Neural-network predictions.

| compound | symmetry | functional | hole effective mass m_h* [m_e] |
|---|---|---|---|
| Ir3CrO6 | #148 | ML-r2SCAN+U | 2.1 |